Machine-learning estimates, not calculations

When Na(110)/InSb(110) is calculated with ML-estimated r²SCAN+rVV10 (remark: this method failed a lab check: work of separation), the work of separation (WoS) is 1.05 J m⁻².